Surrogate-model predictions for materials that may not exist (not simulated directly):

## Cu3Ga2In6Ir3S14 in #166
ML-HSE results
ε_inf: 9

## VPt–GaAs(110) interface
ML-r²SCAN results
γ_int: 0.9 J m⁻²

## Co2CuNi3 in #123
ML-r²SCAN results
B0: 208 GPa

## cubic ScF3(100) covered by triclinic HfZrO4(001) [baddeleyite (001)]
ML-r2SCAN+rVV10 results
remark: this method failed a lab check
work of separation W_sep: 1.9 J m⁻²

## PbZr0.25Ti0.75O3/Na0.5Ag0.5TaO3 on SrGeO3(001)
an ML model of a dielectric-dependent hybrid + SOC results
remark: this method failed a lab check
Ec(Na0.5Ag0.5TaO3) - Ec(PbZr0.25Ti0.75O3): 0.4 eV

## Al0.61Ca0.27Si0.12Ox glass
ML-r2SCAN+rVV10 results
remark: a learned potential made the glass
gravimetric density: 2.9 g cm⁻³

## CuORb in #139
ML-r²SCAN results
static dielectric constant: 6.3

## Nd2PbPd in #31
ML-r²SCAN results
Drude plasma energy ħΩ_p: 1.9 eV

## a-Sn-Nb-As-Sb (23 at.% Nb, 14 at.% As and 12 at.% Sb, balance Sn)
ML-r2SCAN+rVV10 results
remark: a learned potential made the glass
modulus of elasticity: 60 GPa

## Ni4Si3Sr in #123, (1 1 2) surface plane
ML-r²SCAN results
workfunction: 3.9 eV

## CsEuH6Mn in #216
ML-r²SCAN results
heat of formation: -0.3 eV atom⁻¹

## K(110) on a Sb2O3(100) substrate
ML-r2SCAN+rVV10 with HSE06 band edges results
electron barrier height: 0.1 eV